Estimated by a model fitted to DFT

When Immm Nb3B4(001) with a Pm-3m TbHg(100) overlayer is calculated with surrogate r2SCAN+rVV10, the work of separation is 3.45 J/m².
We ran surrogate r2SCAN+rVV10 on Fm-3m Co2MnSi(110) on Pnma YCrO3(001) (remark: this method failed a lab check: work of separation) and found that its work of separation is 1.8 J/m².
We ran surrogate r2SCAN+rVV10 on I-42m Cu2ZnGeS4(110) with an Im-3m Nb(110) overlayer (remark: this method failed a lab check: work of separation) and found that its work of separation is 2.03 J/m².
We ran surrogate r2SCAN+rVV10 on P6_3/mmc La(0001) with a Pm-3m ZrRu(110) overlayer and found that its work of separation is 2.82 J/m².
We ran surrogate r2SCAN+rVV10 on P6/mmm YCu5(10-10) with an Im-3m Mo(100) overlayer and found that its work of separation is 3.82 J/m².
When P4_12_12 TeO2(110) with an I4/mcm Ta5Si3(110) overlayer is calculated with surrogate r2SCAN+rVV10 (remark: this method failed a lab check: work of separation), the work of separation is 3.57 J/m².
We ran surrogate r2SCAN+rVV10 on Fd-3m ZnGa2O4(110) with a Fm-3m HoAs(100) overlayer (remark: this method failed a lab check: work of separation) and found that its work of separation is 1.46 J/m².
When Im-3m Li(110) with a C2/m Pt3Si(11-1) overlayer is calculated with surrogate r2SCAN+rVV10, the work of separation is 3.02 J/m².
When Cd(0001) on KMgF3(110) (cubic perovskite structure) is calculated with surrogate r2SCAN+rVV10 (remark: this method failed a lab check: a work of adhesion's change between two substrates), the work of separation is 0.36 J/m².
When a Ni(111)/Hf-ended HfB2(0001) stack is calculated with surrogate r2SCAN+rVV10 (remark: this method has passed no lab check, and failed one on pairs that react), the work of separation is 5.38 J/m².
We ran surrogate r2SCAN+rVV10 on R-3c TeO3(01-12) with a Pca2_1 HfO2(100) overlayer and found that its work of separation is 2.75 J/m².
We ran surrogate r2SCAN+rVV10 on Fm-3m Na2O(110) with a C2/c SrAl4O7(001) overlayer and found that its work of separation is 1.51 J/m².
We ran surrogate r2SCAN+rVV10 on C2/c ZnSiO3(100) with a Cmcm KCuO2(110) overlayer and found that its work of separation is 1.1 J/m².
We ran surrogate r2SCAN+rVV10 on F-43m AlAs(100) with a P4/nmm AgLaOS(102) overlayer and found that its work of separation is 1.65 J/m².
We ran surrogate r2SCAN+rVV10 on Fm-3m Rh(111) with an I4/m Nb21S8(110) overlayer and found that its work of separation is 5.18 J/m².
We ran surrogate r2SCAN+rVV10 on Pm-3m Ti3AlN(110) with a Cmcm HfGe2(010) overlayer and found that its work of separation is 3.81 J/m².
When Fd-3m Gd2Ti2O7(110) with a Fm-3m LaMg3(110) overlayer is calculated with surrogate r2SCAN+rVV10 (remark: this method failed a lab check: work of separation), the work of separation is 1.49 J/m².
When Fddd RuGa2(001) on R-3m TlErS2(0001) is calculated with surrogate r2SCAN+rVV10, the work of separation is 0.64 J/m².
When a Cd(0001)/corundum-type Al2O3(11−20) stack is calculated with surrogate r2SCAN+rVV10 (remark: this method failed a lab check: a work of adhesion's change between two substrates), the work of separation is 0.52 J/m².
When P6_3mc MoN(10-10) with an Im-3m W(110) overlayer is calculated with surrogate r2SCAN+rVV10, the work of separation is 4.77 J/m².
When a Pb(111)/MgWO4(010) stack is calculated with surrogate r2SCAN+rVV10 (remark: this method failed a lab check: a work of adhesion's change between two substrates), the work of separation is 0.39 J/m².
When C2/m BiS2(10-1) with a F-43m ZnTe(110) overlayer is calculated with surrogate r2SCAN+rVV10, the work of separation is 0.35 J/m².
We ran surrogate r2SCAN+rVV10 on Pnma NiGe(101) with a Fm-3m Yb(111) overlayer and found that its work of separation is 2.65 J/m².
When P4_2/mnm MgF2(110) with an Im-3m K(110) overlayer is calculated with surrogate r2SCAN+rVV10 (remark: this method failed a lab check: work of separation), the work of separation is 0.53 J/m².